Surrogate-model predictions

estimated r2SCAN+rVV10 run on Cmcm NiB(010) on Pm-3m ErMg(111) finished: work of separation = 3.03 J/m^2
estimated r2SCAN+rVV10 run on Fdd2 Y3Ge5(010) on Fm-3m Ag(110) finished: work of separation = 1.69 J/m^2
estimated r2SCAN+rVV10 run on Ga (010) coating on baddeleyite-structured HfO2 (−111) (remark: this method failed a lab check: a work of adhesion's change between two substrates) finished: work of separation = 0.98 J/m^2
estimated r2SCAN+rVV10 run on TaIr3 (110) [Pm-3m]/KMgF3 (100) [Pm-3m] (remark: this method failed a lab check: work of separation) finished: work of separation = 1.03 J/m^2
estimated r2SCAN+rVV10 run on ScNi2 (110) [Fd-3m]/CaB2O4 (001) [Pbcn] (remark: this method failed a lab check: work of separation) finished: work of separation = 1.03 J/m^2
estimated r2SCAN+rVV10 run on Nb (111) [Im-3m]/La2O2S (0001) [P-3m1] (remark: this method failed a lab check: work of separation) finished: work of separation = 1.81 J/m^2
estimated r2SCAN+rVV10 run on Pm-3n Mo3Ga(110) on I4/mmm In(110) finished: work of separation = 2.97 J/m^2
estimated r2SCAN+rVV10 run on Pd(111) on ZrSi(210) (FeB structure) (remark: this method has passed no lab check, and failed one on pairs that react) finished: work of separation = 3.96 J/m^2